## monoclinic Bi2NiPtO6 (P21/c, no. 14)
ML-DFT (r2SCAN) results
total integrated IR intensity: 7624 km/mol

## rhombohedral TaCoP3O11 (R-3c, no. 167)
ML-r2SCAN and HSE06 results
total integrated IR intensity: 18133 km/mol

## monoclinic Ba2AlFe2SnO8 (C2, no. 5)
ML-r2SCAN+U+rVV10 and HSE06 results
total integrated IR intensity: 9978 km/mol

## clinobarylite (BaBe2Si2O7)
ML-DFT (r2SCAN) results
total integrated IR intensity: 8896 km/mol

## In(SeO4)F (C2/m)
ML-r2SCAN+U and HSE06 results
total integrated IR intensity: 3211 km/mol

## orthorhombic Tm2P4O13 (C2221, no. 20)
ML-DFT (r2SCAN) results
total integrated IR intensity: 15493 km/mol

## trigonal BaLi2MnV2O8 (P-3, no. 147)
ML-r2SCAN+U and HSE06 results
total integrated IR intensity: 9870 km/mol

## monoclinic BaSrSiSe2S2 (P21/m, no. 11)
ML-r2SCAN+rVV10 and r2SCAN results
total integrated IR intensity: 1974 km/mol

## tetragonal HfGaSi4SbO12 (P42nm, no. 102)
ML-DFT (r2SCAN) results
total integrated IR intensity: 17409 km/mol

## triclinic SnN2O2 (P1, no. 1)
ML-r2SCAN+rVV10 and HSE06 results
total integrated IR intensity: 2154 km/mol

## triclinic MgHg2Bi12Se21 (P-1, no. 2)
ML-r2SCAN+rVV10 and r2SCAN results
total integrated IR intensity: 12393 km/mol

## Ca2NiF6 (P42/mnm)
ML-r2SCAN+U and HSE06 results
total integrated IR intensity: 2381 km/mol

## huntite-type YSc3(BO3)4
ML-DFT (r2SCAN) results
total integrated IR intensity: 21461 km/mol

## monoclinic Rh(MoO4)2 (C2/m, no. 12)
ML-PBEsol+U results
total integrated IR intensity: 12440 km/mol

## monoclinic CdZn2Se3 (P21, no. 4)
ML-r2SCAN+rVV10 and r2SCAN results
total integrated IR intensity: 986 km/mol

## triclinic BaLi2TiO4 (P-1, no. 2)
ML-DFT (r2SCAN) results
total integrated IR intensity: 5258 km/mol

## tetragonal Er2Ti2O5S2 (I4/mmm, no. 139)
ML-DFT (r2SCAN) results
total integrated IR intensity: 18322 km/mol

## triclinic Cu2CdP8 (P-1, no. 2)
ML-r2SCAN+rVV10 and r2SCAN results
total integrated IR intensity: 676 km/mol

## Au3ScO6 (P-1)
ML-DFT (r2SCAN) results
total integrated IR intensity: 6118 km/mol

## monoclinic NaGaCr2O8 (C2/m, no. 12)
ML-DFT (r2SCAN) results
total integrated IR intensity: 8107 km/mol

## monoclinic C12H11N2O8V (P21/m, no. 11)
ML-r2SCAN+rVV10 and r2SCAN results
total integrated IR intensity: 17537 km/mol

## FeVSbO6 (P42nm)
ML-r2SCAN+U and HSE06 results
total integrated IR intensity: 12537 km/mol

## rhombohedral SrZr(BO3)2 (R-3c, no. 167)
ML-DFT (r2SCAN) results
total integrated IR intensity: 10902 km/mol

## trigonal K2SrO2 (P-3m1, no. 164)
ML-r2SCAN+rVV10 and r2SCAN results
total integrated IR intensity: 1934 km/mol